formula; symmetry; functional; bulk modulus [GPa]
Ca3PbSe2SO; P21/c; ML-r2SCAN+rVV10; 58
LiBaYS3; #62; ML-r2SCAN; 53
Ta3Zn; #223; ML-r2SCAN; 188
CaY2Be2P4ON10; #100; ML-r2SCAN; 161
NiIn3O6; #162; ML-r2SCAN+U; 163
Sr2Lu6Br19Cl3; #30; ML-r2SCAN; 15
AgMgCr(PO4)2; #8; ML-r2SCAN+U; 118
YSc5; P-62m; ML-r2SCAN; 54
InTiGa6; P4/mmm; ML-r2SCAN; 80
Mg2NbPd9; #123; ML-r2SCAN; 162
NbFe2Co; Cmcm; ML-PBEsol; 245
V7CoSi2P14; #44; ML-r2SCAN; 153
Zr2WVB2N2; #38; ML-r2SCAN; 278
RhInMn; #62; ML-r2SCAN; 124
BaHf2Al; Pnma; ML-r2SCAN; 46
Sb4SeS2; R-3m; ML-r2SCAN+rVV10; 36
BaSc2S4; #144; ML-r2SCAN; 60
Mn2CoPt3; C2; ML-r2SCAN; 183
Ti2AsH; #156; ML-r2SCAN; 142
Hf3Ni8Ga; #160; ML-r2SCAN; 195
MgPt3Zn2; P4/mmm; ML-r2SCAN; 175
Li8Sb4TiNb7O28; Pm; ML-r2SCAN; 87
Nb9In8Bi9; #127; ML-r2SCAN+rVV10; 79
Nb5B3; #12; ML-r2SCAN; 233
Sr2Ga7Co6Ge9; C2/m; ML-PBEsol; 107
Co2Pa2O7; #198; ML-r2SCAN+rVV10; 144
Zn2Co2NiIrRh2; #187; ML-r2SCAN; 209
P2O5; P63/mmc; ML-r2SCAN+rVV10; 99
VFeCoO5; #14; ML-r2SCAN+U; 120
Ra2InPaO6; #225; ML-r2SCAN; 137
LiMgH3; Cmcm; ML-r2SCAN+rVV10; 39
Na2SiN2; Ibam; ML-r2SCAN; 83